Estimated by a model fitted to DFT

crystal, method, remark, interface separation energy [J/m²]
I4/mmm TiGa3(112) on P6/mmm YGa2(10-11), ML-estimated r²SCAN+rVV10, -, 2.16
P63/mcm Hf5Si3(10-10) on P-4m2 Si3Ge(112) [diamond structure (110)], ML-estimated r²SCAN+rVV10, this method failed a lab check: work of separation, 3.54
NbIr(100)/Ir(110) junction, ML-estimated r²SCAN+rVV10, -, 5.67
Si(111)/Na2O(111) junction, ML-estimated r²SCAN+rVV10, -, 1.11
TlBiS2(10-14)/PbS(100) junction, ML-estimated r²SCAN+rVV10, -, 0.87
Cu3NbSe4(110)/GaP(110) junction, ML-estimated r²SCAN+rVV10, -, 0.9
YbHg(100)/HfSi2(010) junction, ML-estimated r²SCAN+rVV10, -, 3.02
R-3 CaSnO3(10-14) on Pnma YScO3(100), ML-estimated r²SCAN+rVV10, -, 2.31
TiH2(101)/AlNbO4(001) junction, ML-estimated r²SCAN+rVV10, this method failed a lab check: work of separation, 1.1
Li(110)/Nb3Si(110) junction, ML-estimated r²SCAN+rVV10, -, 1.93
Ti3SiC2(10-12)/Co2Al9(001) junction, ML-estimated r²SCAN+rVV10, -, 3.2
Pm-3m BaZrO3(110) on Im-3 IrAs3(110), ML-estimated r²SCAN+rVV10, -, 1.15
NbAs2(10-1)/Ti9Se2(010) junction, ML-estimated r²SCAN+rVV10, -, 1.9
Fd-3m LaRh2(100) on I-42d AgGaS2(101), ML-estimated r²SCAN+rVV10, this method failed a lab check: work of separation, 2.37
InBi(102)/Cu3Sn(100) junction, ML-estimated r²SCAN+rVV10, -, 1.14
cubic La(100)/ScB2(10-11) junction, ML-estimated r²SCAN+rVV10, -, 2.43